ML estimates for possibly hypothetical materials (not simulated directly)

We ran ML-r2SCAN+rVV10 with HSE06 band edges on a LaCu2(0001) contact on BaCu2S2(100) (remark: this method failed a lab check) and found that its electron injection barrier is 1.01 eV.
We ran ML-r2SCAN+rVV10 with HSE06 band edges on Fm-3m CoSi2(111) on Fm-3m MgO(100) (remark: this method failed a lab check) and found that its electron injection barrier is 3.30 eV.
When a Pt2Ge(10-11) contact on AlGa3N4(010) [wurtzite (11-20)] is calculated with ML-r2SCAN+rVV10 with HSE06 band edges (remark: this method failed a lab check), the electron injection barrier is 1.75 eV.
When Pnnm Pd2B(110) on Pnma BaCO3(100) is calculated with ML-r2SCAN+rVV10 with HSE06 band edges (remark: this method failed a lab check), the electron injection barrier is 2.99 eV.
When a cubic TaN(100) contact on KNdS2(10-14) is calculated with ML-r2SCAN+rVV10 with HSE06 band edges (remark: this method failed a lab check; 4f levels left out), the electron injection barrier is 0.39 eV.
When I4/mmm MoSi2(001) on Pbcm PbO(100), fit 2 is calculated with ML-r2SCAN+rVV10 with HSE06 band edges (remark: this method failed a lab check), the electron injection barrier is 1.28 eV.
We ran ML-r2SCAN+rVV10 with HSE06 band edges on P-6m2 MoC(11-20) on Fm-3m Na2O(111), fit 2 (remark: this method failed a lab check) and found that its electron injection barrier is 1.53 eV.
We ran ML-r2SCAN+rVV10 with HSE06 band edges on P63/mmc Nb2AlC(0001) on Fm-3m NaI(110) (remark: this method failed a lab check) and found that its electron injection barrier is 0.70 eV.
When a Pb(111) contact on InF3(01-12) is calculated with ML-r2SCAN+rVV10 with HSE06 band edges (remark: this method failed a lab check), the electron injection barrier is 0.64 eV.
When a MoP(10-10) contact on Pb2O3(10-1) is calculated with ML-r2SCAN+rVV10 with HSE06 band edges (remark: this method failed a lab check), the electron injection barrier is 0.32 eV.
We ran ML-r2SCAN+rVV10 with HSE06 band edges on P41212 Ti5Si4(001) on P63/mmc WSe2(0001) (remark: this method failed a lab check) and found that its electron injection barrier is 0.48 eV.
We ran ML-r2SCAN+rVV10 with HSE06 band edges on a Mg(0001) contact on trigonal GeO2(10-10) (remark: this method failed a lab check) and found that its electron injection barrier is 0.43 eV.
We ran ML-r2SCAN+rVV10 with HSE06 band edges on a Ti5Se4(100) contact on CaZn2As2(0001) (remark: this method failed a lab check) and found that its electron injection barrier is 0.82 eV.
We ran ML-r2SCAN+rVV10 with HSE06 band edges on a FePt(101) contact on CdTe(110) (remark: this method failed a lab check) and found that its electron injection barrier is 0.03 eV.
When a Ta(110) contact on AgCu2PS4(010) is calculated with ML-r2SCAN+rVV10 with HSE06 band edges (remark: this method failed a lab check), the electron injection barrier is 1.79 eV.
We ran ML-r2SCAN+rVV10 with HSE06 band edges on C2/m Ni3Sn4(100) on P-3m1 La2O3(01-11) (remark: this method failed a lab check) and found that its electron injection barrier is 2.03 eV.